Machine-learning estimates, not calculations

## monoclinic HfO2 (P21/c), As_Hf-La_Hf pair
estimated HSE06 results
binding energy (positive if they attract) (As_Hf(+1) + La_Hf(-1) → As_Hf–La_Hf(0)): 0.77 eV